Estimates, from a fitted model

For each compound: ML-estimated band-gap energy [eV]; ML-estimated formation enthalpy [eV/atom]
LiYb3Cr3IO13 is 1.96, -2.6
Zn2K2Se3 is 2.94, -1.1
KBSO (space group P4/nmm) is 4.21, -1.8
Li2CeAs2 is 0.74, -1.1
MgZnY0.05Fe3.95O8 is 1.94, -2.0
Re2CaH2O9 is 3.87, -1.8
Mo3Mg3HfO11 is 1.71, -2.7
PbBi4O8 is 2.17, -1.1